Approximate values from a learned model for real and hypothetical materials (not simulated directly).

ML-PBE0 predicts that a fluorine dopant on an oxygen site in zirconia [P3_221] (remark: further charges may be stable) has a donor level (+1/0) above Ev of 5.60 eV.
ML-DFT-r2SCAN predicts that CoPdIn4 [Fddd] has a plasma frequency of 3.83 eV.
ML-DFT-r2SCAN predicts that BaMg2S3 [Immm] has an average lattice thermal conductivity κL at 300 K without isotope scattering (Boltzmann transport equation, r2SCAN) of 3.5 W m⁻¹ K⁻¹.
ML-r2SCAN+rVV10 gives bilayer V5P2S4 (remark: this method failed a lab check) a work of separation W_sep of 0.391 J m-2.
ML-RPBE predicts that the (105) facet of Cr5B2 [I4/mcm] has a RPBE-calculated oxygen adsorption energy ΔE_O* of -1.87 eV.
an ML model of the study of adsorption in HSE06 (starting from r2SCAN's structures) predicts that the (101) surface of MgGeAs2 [P-4m2] has a HSE06 ΔE_ads(H) of -0.29 eV.
ML-r2SCAN+rVV10 gives Cd/In site exchange in CdIn4As4Te [R3m] (charge: 0) a formation energy of a pair of neighbouring anti-site defects of 0.10 eV.
ML-r2SCAN with HSE06 band edges gives Ti3AlC2 on Si(110) (remark: this method failed a lab check) a Schottky barrier to the conduction band of 0.35 eV.
ML-r2SCAN+rVV10 with HSE06 band edges predicts that monolayer PbI2 on Zn(10-10) (remark: this method failed a lab check) has a Schottky barrier to the conduction band of 0.01 eV.
ML-DFT-r2SCAN gives BiTiPO6 [P1] (at 300 kelvin) a phonon thermal conductivity of the isotopically pure crystal of 2.39 W m⁻¹ K⁻¹.
ML-r2SCAN+rVV10 predicts that a-Si0.66Ca0.18B0.16O0.55N0.79 (remark: a learned potential made the glass) has a Young's modulus of 130 GPa.
ML-DFT-r2SCAN predicts that Ti6Fe16Si7 [Fm-3m] has a heat of formation of -0.33 eV/atom.